Machine-learning estimates, not calculations

Task: estimate the ML-estimated r²SCAN+rVV10 result for the WN(10-10)/Ir2P(111) interface.
Answer: interfacial work of separation 2.1 J/m^2

Q: What does ML-estimated r²SCAN+rVV10 give for Fm-3m Pt(110) on Pbcm CaNb2O4(100) (remark: this method failed a lab check: work of separation)?
A: The interfacial work of separation is 2.4 J/m^2.

Task: estimate the ML-estimated r²SCAN+rVV10 result for the Os(0001)/RuAl(100) interface.
Answer: interfacial work of separation 5.5 J/m^2

Task: estimate the ML-estimated r²SCAN+rVV10 result for the HfSi(210)/NaI(100) interface (remark: this method failed a lab check: work of separation).
Answer: interfacial work of separation 0.4 J/m^2

Task: estimate the ML-estimated r²SCAN+rVV10 result for the KErTe2(0001)/MgAl2Se4(0001) interface.
Answer: interfacial work of separation 0.2 J/m^2

Task: estimate the ML-estimated r²SCAN+rVV10 result for the WSi2(101)/La2BiO2(101) interface.
Answer: interfacial work of separation 1.5 J/m^2

Q: What does ML-estimated r²SCAN+rVV10 give for the YB2(11-20)/Cu3TaS4(110) interface (remark: this method failed a lab check: work of separation)?
A: The interfacial work of separation is 2 J/m^2.

Q: What does ML-estimated r²SCAN+rVV10 give for the Sr2NI(10-14)/Li3Sb(111) interface?
A: The interfacial work of separation is 0.8 J/m^2.

Q: What does ML-estimated r²SCAN+rVV10 give for the SmRh(110)/Y2C(10-14) interface?
A: The interfacial work of separation is 2.2 J/m^2.

Task: estimate the ML-estimated r²SCAN+rVV10 result for P63/mmc Be(0001) on R3m GeTe(11-20) (remark: this method failed a lab check: work of separation).
Answer: interfacial work of separation 0.8 J/m^2

Q: What does ML-estimated r²SCAN+rVV10 give for the ZrSe3(001)/KPrO2(10-14) interface?
A: The interfacial work of separation is 0.6 J/m^2.

Q: What does ML-estimated r²SCAN+rVV10 give for the Ti3AlC2(0001)/Pd7Se2(10-1) interface?
A: The interfacial work of separation is 4.6 J/m^2.

Task: estimate the ML-estimated r²SCAN+rVV10 result for the Au(111)/SrSn(001) interface.
Answer: interfacial work of separation 1.8 J/m^2

Q: What does ML-estimated r²SCAN+rVV10 give for the Nb4AlC3(0001)/NbIr3(100) interface?
A: The interfacial work of separation is 6.3 J/m^2.

Task: estimate the ML-estimated r²SCAN+rVV10 result for the B6P(01-12)/CaPdF6(01-12) interface.
Answer: interfacial work of separation 5.3 J/m^2

Task: estimate the ML-estimated r²SCAN+rVV10 result for the HgCdO2(100)/CaSO4(100) interface.
Answer: interfacial work of separation 0.8 J/m^2

Task: estimate the ML-estimated r²SCAN+rVV10 result for P4/mmm FeNi(001) on Pm-3m TbZn(110).
Answer: interfacial work of separation 3.2 J/m^2

Task: estimate the ML-estimated r²SCAN+rVV10 result for the Pr(0001)/perovskite CaSnO3(100) interface (remark: this method failed a lab check: work of separation).
Answer: interfacial work of separation 2.9 J/m^2

Task: estimate the ML-estimated r²SCAN+rVV10 result for the Zr5Si3(0001)/V2AlC(0001) interface.
Answer: interfacial work of separation 4.5 J/m^2

Task: estimate the ML-estimated r²SCAN+rVV10 result for the ScB12(100)/SrWO4(112) interface (remark: this method failed a lab check: work of separation).
Answer: interfacial work of separation 1.1 J/m^2

Q: What does ML-estimated r²SCAN+rVV10 give for C2/m In2Si2O7(010) on Fm-3m NaF(100)?
A: The interfacial work of separation is 0.9 J/m^2.

Task: estimate the ML-estimated r²SCAN+rVV10 result for the Nb3Si(110)/TiB2(10-11) interface.
Answer: interfacial work of separation 4.6 J/m^2

Task: estimate the ML-estimated r²SCAN+rVV10 result for the Cu2GeTe3(121)/LiGa(110) interface.
Answer: interfacial work of separation 1.3 J/m^2

Task: estimate the ML-estimated r²SCAN+rVV10 result for the Mo2N(001)/NaRhO2(10-14) interface (remark: this method failed a lab check: work of separation).
Answer: interfacial work of separation 3.5 J/m^2